None of the values below was calculated or measured; each is a machine-learned estimate of what the named method would yield. Some random noise has been added.

For a vanadium interstitial defect neighboring an aluminum interstitial defect in AsGa, the binding energy (> 0 is attractive) for neutral defects expected from ML-HSE06 is 1.17 eV.
ML-HSE06 pair binding energy for neutral defects (energy cost of separating the pair) for Cl_i-Mo_i in antiferrodistortive SrTiO3: 3.4 eV.
Density functional theory with ML-HSE06 puts the binding energy (energy released when two neutral defects form a neutral pair) for single-layer WSe₂ with one Cu atom adsorbed on the sheet sitting right next to Bi on the Se sublattice at 1.4 eV.
In ML-HSE06, the pairing energy (positive means attraction) for neutral pair from neutral constituents associated with a defect pair of a S atom occupying an O lattice site and the Ag interstitial in bromellite (beryllium oxide) is 0.08 eV.
Evaluating the binding energy (positive if they attract) (between neutral defects) for N on Se's site next to Nb on Zn's site in zinc-blende ZnSe (F-43m) with ML-HSE06 gives 3.72 eV.
[ML-HSE06] The pairing energy for neutral defects (positive means attraction) for the (Hf_i–Va_N) defect complex in GaN is 2.4 eV.
ML-HSE06 pairing energy (neutral defects, positive means attraction) for the Nb_In–Cl_i complex in InP (indium monophosphide): 1.8 eV.
What does ML-HSE06 give for the binding energy (positive if they attract) (between neutral defects) of interstitial Al next to interstitial O in cubic Y2O3 (Ia-3)? 5.2 eV.
For the N-Ca pair (N_O–Ca_Ti) in rutile TiO2 (P42/mnm), the binding energy (positive if they attract) (between neutral defects) expected from ML-HSE06 is 0.8 eV.
The short answer is that the ML-HSE06 binding energy (positive if they attract) (between neutral defects) for the complex formed by aluminum-site bismuth and scandium at an interstitial site in rhombohedral lanthanum aluminate is about 1.2 eV.
We report the ML-HSE06 pair binding energy for the 1NN complex of substitutional Cr on the W site with Cr occupying one W site in single-layer WSe₂ (remark: all defects neutral) as about 1.03 eV.
Applied to Ga-site Sb next to Ga-site Sc in beta-Ga<sub>2</sub>O<sub>3</sub>, ML-HSE06 gives the binding energy (neutral pair from neutral constituents, positive if bound) as about 0.7 eV.
The pairing energy (isolated neutral defects minus neutral pair, positive if bound) obtained with ML-HSE06 for a defect pair in single-layer MoTe₂ with the Li adatom next to the As_Mo substitutional defect is 1.96 eV.
The table lists the ML-HSE06 binding energy (positive if they attract) (between neutral defects) for the complex formed by the Cu interstitial and Ta incorporated on the In sublattice in bixbyite In2O3 as -0.4 eV.
The entry for the complex formed by arsenic replacing oxygen and titanium at an interstitial site in monoclinic HfO2 (P21/c, No. 14) records the ML-HSE06 Eb for neutral pair from neutral constituents (isolated defects minus complex) as 3.60 eV.
Our ML-HSE06 estimate of the association energy (neutral defects, energy cost of separating the pair) for a defect pair of substitutional Al and the Pd interstitial (Al(C)–Pd(i)) in diamond (C) is about 5.99 eV.
The binding energy (positive if they attract) (between neutral defects) for an In–Na defect pair (In_Mg–Na_i) in rock-salt magnesia, according to ML-HSE06, is 1.0 eV.
